Estimated by a model fitted to DFT

estimated HSE06 predicts that As on C's site next to Se on C's site in diamond (C) (remark: shallow levels aren't counted) has a ε(0/-1) measured down from the conduction band edge of 0.81 eV. estimated HSE06 predicts that a Ga atom occupying a Hf site paired with Na substituting for Si in hafnon, HfSiO4 (remark: shallow levels aren't counted) has a transition level above valence band (0/-1) of 1.56 eV. surrogate HSE06 predicts that the Cd_In-Zn_In pair in bixbyite In2O3 (remark: shallow levels aren't counted) has a transition level below conduction band (+2/+1) of 2.5 eV. ML-HSE06 predicts that a complex of substitutional Be on the Si sublattice and a Ti atom occupying a C site in 4H-SiC has a neutral complex dissociation energy of 3.47 eV. surrogate HSE06 gives a vacancy left by a missing P atom in the first coordination shell of a single Na interstitial in zinc-blende GaP a defect-pair binding energy for v_P(-3) + Na_i(+1) → v_P–Na_i(-2) of 1.8 eV. ML-predicted HSE06 gives sulfur replacing an oxygen atom next to scandium at a hafnium site in polar orthorhombic HfO2 (remark: shallow levels aren't counted) a +1/-1 thermodynamic level (from VBM) of 2.29 eV. surrogate HSE06 predicts that Se on Si's site next to interstitial Mn in silicon has an energy lowering upon pairing, Se_Si(0) + Mn_i(0) → Se_Si–Mn_i(0) of 1.05 eV. estimated HSE06 predicts that the nearest-neighbour configuration of Ca at a site normally held by Zr and a single P atom replacing Zr in monoclinic ZrO2 in P21/c has a binding energy with the Fermi level at the host's own trapped hole's level of 0.83 eV. ML-estimated HSE06 predicts that the interstitial Ag atom carrying total charge +2 in AlN in P63mc (wurtzite) has a migration enthalpy of 1.01 eV. estimated HSE06 predicts that As in place of one In atom paired with As in place of one P atom in zinc-blende InP has a binding energy with the Fermi level at mid-gap of 0.3 eV. estimated HSE06 gives the Mn_Si-O_Si pair in SiGe, ordered as zinc blende (the real alloy is random) a binding energy (positive if they attract) (between neutral defects) of 0.64 eV. ML-r2SCAN predicts that Rh-site Ba with an adjacent Rh vacancy in Rh in Fm-3m (fcc) has a rate-limiting migration barrier of 2.28 eV. ML-HSE06 gives the Ba_Ge-Y_Ge pair in rutile GeO2 (remark: shallow levels aren't counted) a transition level above valence band (-2/-3) of 2.2 eV. ML-r2SCAN gives the +4 state of Sn(i) in rhombohedral YOF an activation energy for migration of 2.28 eV. surrogate HSE06 predicts that the 1NN complex of an extra Cr atom between lattice sites with the Zr_Si substitutional defect in sinoite (Si2N2O) (remark: shallow levels aren't counted) has a transition level above valence band (+2/+1) of 1.2 eV. estimated HSE06 predicts that a nearest-neighbor pair of substitutional Zn on the Al sublattice and a N_O substitution in rhombohedral LaAlO3 has a stabilization energy of the pair in N_O(-1) + Zn_Al(-1) → N_O–Zn_Al(-2) of -0.19 eV. estimated HSE06 gives arsenic substituting for oxygen next to nitrogen replacing an oxygen atom in beta-Ga2O3 in C2/m a complex binding energy with E_F at the conduction band's bottom of -0.26 eV. ML-estimated HSE06 gives chlorine replacing an arsenic atom beside substitutional calcium on the gallium sublattice in zinc-blende GaAs a binding energy for all-neutral constituents of 2.01 eV. surrogate HSE06 gives a vacancy of Ge next to interstitial Cr in germanium a binding energy at E_F = mid-gap of 2.52 eV. ML-predicted HSE06 gives an extra O atom between lattice sites paired with an extra Cu atom between lattice sites at nearest-neighbour distance in alpha-quartz SiO2 in P3221 (remark: shallow levels aren't counted) an energy of the +1/0 transition above the valence band top of 2.85 eV. surrogate HSE06 gives the 1NN complex of substitutional In on the Hf site with a vacancy left by a missing O atom in HfZrO4 in Pc (an ordered alloy) (remark: shallow levels aren't counted) a -1/-2 level, VBM-referenced of 5.18 eV. ML-estimated r2SCAN predicts that vacancy-assisted As on O sites (with V_O) in charge state +1 in litharge-type SnO has a migration barrier of 1.8 eV. ML-predicted HSE06 predicts that the Nb-on-Be substitution as a nearest neighbour of Si at a site normally held by Be in wurtzite BeO has a neutral complex dissociation energy of 1.47 eV. ML-predicted HSE06 predicts that the first-neighbour pair formed by the Li_Mo substitutional defect and Hf substituting for Mo in 2H-MoS2 (remark: shallow levels aren't counted) has a location of ε(-1/-2) above the valence band edge of 0.65 eV. estimated HSE06 predicts that the first-neighbour pair formed by the Ta-on-Zn substitution and an empty Zn lattice site in crystalline InGaZnO4, with Ga and Zn ordered in rows has a binding energy (positive if they attract) (Fermi level at the conduction band's bottom) of 1.8 eV. surrogate HSE06 predicts that a nearest-neighbor pair of a H interstitial and Nb replacing a Zn atom in wurtzite ZnO in P63mc (remark: shallow levels aren't counted) has a +3/+2 transition level relative to the CBM (downward) of 1.01 eV. surrogate HSE06 predicts that B on Al's site next to Sn on Al's site in α-Al2O3 has a complex binding energy, B_Al(+1) + Sn_Al(+1) → B_Al–Sn_Al(+2) of -0.03 eV. ML-estimated HSE06 gives interstitial N next to interstitial vanadium (V, which isn't a vacancy) in ceria (CeO2) in Fm-3m a pair binding energy (isolated defects minus complex) for N_i[+2] + vanadium_i[+4] -> (N_i–vanadium_i)[+6] of -0.62 eV. ML-HSE06 gives the La_Cu-Cr_i complex in cuprite Cu2O a binding energy (positive if they attract) (La_Cu(+2) + Cr_i(+1) → La_Cu–Cr_i(+3)) of -0.92 eV. surrogate HSE06 gives substitutional B on the Si site immediately neighbouring the Cl-on-O substitution in ZrSiO4 in I41/amd (remark: shallow levels aren't counted) an energy of the +3/+2 transition above the valence band top of 0.24 eV. ML-HSE06 predicts that a single Cu interstitial with Be occupying one Mg site as its nearest neighbour in rock-salt MgO (remark: shallow levels aren't counted) has a ε(0/-1) − E_V of 5.49 eV. ML-predicted HSE06 gives a complex of S on the O site and a vacant Ti site in rutile TiO2 in P42/mnm a binding energy of the +4 complex of 4.88 eV.